compound & space group & case & method & remark & result \\
\hline
Hf2ZrAg & Fm-3m & - & ML-r2SCAN, from the Fermi surface & - & mean plasma frequency 3.78 eV \\
La0.5Bi0.5ScO3/AgTaO3 on K0.5Na0.5TaO3(001) & - & - & an ML model of a dielectric-dependent hybrid+SOC & this method failed a lab check & VBO (La0.5Bi0.5ScO3 relative to AgTaO3) 0.31 eV \\
Ru & No. 194 & dilute Hf solute & ML-r²SCAN & - & enthalpy of solution from the pure element -0.52 eV \\
MgTe0.25Se0.75/Al0.125In0.875As heterojunction, coherently strained to (001)-oriented CdTe & - & - & ML-HSE06+SOC & this method failed a lab check & VBO (MgSe0.75Te0.25 relative to In0.875Al0.125As) -1.12 eV \\
Si–Te–Se glass (10 at.% Si, 62 at.% Te and 28 at.% Se) & - & - & ML-r2SCAN with HSE06's shift & a learned potential made the glass; this method failed a lab check & estimated Tauc gap 0.72 eV \\
SnS2 monolayer supported on RuAl (110) & - & - & ML-r2SCAN+rVV10 with HSE06 band edges & this method failed a lab check & electron barrier height 0.77 eV \\
Ca7GeN6 & Pbcn & N vacancy & ML-r2SCAN with HSE06 band edges & further charges may be stable & donor level (+/0) above Ev 2.64 eV \\
SiMgLaOx glass (Si:Mg:La = 45:30:25) & - & - & ML-r²SCAN & a learned potential made the glass & static k value 11.1 \\